* α-Pt₂Si(100) on top of orthorhombic SrBi₂Ta₂O₉(110): ML-r2SCAN+rVV10 with HSE06 band edges (remark: this method failed a lab check) ΦBp 3.03 eV
* Ni₂HfGa [#123]: ML-r2SCAN Debye characteristic temperature 271 K
* Bi2Pt4Sn3 [Cmce]: ML-r2SCAN min. plasma freq. 3.06 eV
* Sc₃Ni₄ [#176]: ML-r2SCAN largest spin magnetic moment in an atom-centered sphere 0.25 Bohr magnetons
* Ba2OS [P4/nmm], Cl on O's site, in the growth that favours it most: ML-r2SCAN+rVV10 with HSE06 band edges (remark: further charges may be stable) energy of formation for net charge 0 with the electron chemical potential at the VBM 1.15 eV
* Bi₆Fe₂Zr₃O₁₈ [#8]: ML-r2SCAN+U estimated smallest valence-to-conduction band separation at the same k-point 2.63 eV
* Rb₃Al₂Bi₃ [#63]: ML-r2SCAN shifted to the HSE06 gap+SOC direct optical absorption coefficient α at λ = 589 nm 26.7 per μm
* Ca₂MgPd₄Co₃ [#115]: ML-r2SCAN min. plasma freq. 3.39 eV